# Learned estimates of DFT results for possibly hypothetical materials (not simulated directly)

* glassy YSrOxNy (Y:Sr = 51:49, O:N = 92:8): ML-r2SCAN (remark: a learned potential made the glass) static relative permittivity 16.2
* amorphous Sb48Se41Te11: ML-r2SCAN (remark: a learned potential made the glass) static relative permittivity 35.5
* glassy YZnOxNy (Y:Zn = 84:16, O:N = 94:6): ML-r2SCAN (remark: a learned potential made the glass) static relative permittivity 18.7
* glassy AlHfSiOxNy (Al:Hf:Si = 59:31:10, O:N = 68:32): ML-r2SCAN (remark: a learned potential made the glass) static relative permittivity 12.8